Throughout this document, values are a machine-learned model's estimates of what the named functional would produce, not calculations or measurements. Some random noise has been added.

For the nearest-neighbour pair of an extra F atom between lattice sites and Be substituting for Ga in GaAs (remark: all defects neutral), we find the surrogate HSE06 pairwise binding energy to be 0.6 eV.
Surrogate HSE06 binding energy (drop in energy from two distant neutral defects to one neutral pair) for the Ru interstitial and Au at a site normally held by Sn side by side in litharge-type SnO: about 1.1 eV.
Our surrogate HSE06 estimate of the pairing energy (isolated neutral defects minus neutral pair, positive if bound) for a single O vacancy immediately neighbouring Bi on the O sublattice in Si2N2O is about 2.6 eV.
According to surrogate HSE06, the defect-pair binding energy (all species neutral, positive for attraction) for Cr at a site normally held by Sn directly beside the Fe_i defect in SnO (P4/nmm) equals 1.58 eV.
As for Nb at an interstitial site next to Cl at a site normally held by O in ZnO (remark: all defects neutral), the pairwise binding energy with surrogate HSE06 comes out at -1.0 eV.
Modelling quartz-type GeO2 with Se occupying one O site sitting right next to an extra Ti atom between lattice sites with surrogate HSE06, one finds that the defect-pair binding energy (all species neutral, positive for attraction) is -1.2 eV.
